Rough figures, taken from calculations and perturbed at random.

According to approximate hybrid DFT (HSE06), the transition level below conduction band (0/-1) for V$_{Si}$ in silicon equals about 0.38 eV.
With the approximate r2SCAN (VASP, relaxed, spin orbit: False) functional, the segregation energy from the bulk for In_Si at the a-Ti$_{0.50}$(Si,Ge)0.50/Si$_{0.5}$Ge$_{0.5}$ contact (sample 4, plane 3, site 1, neighbours: 3 Ge, 1 Si) works out to about -0.69 eV.
Turning to a Sc$_{3}$Nb gate on a-Al$_{2}$O$_{3}$ (remark: a learned potential made the glass), the approximate DFT (r2SCAN) unrelaxed work of separation amounts to about 4.4 J/m².
The approximate hybrid DFT (HSE06) prediction for the transition level below conduction band (+1/0) of the Re$_{W}$-V$_{S}$ associate in 2H-tungsten disulphide is 1.6 eV.
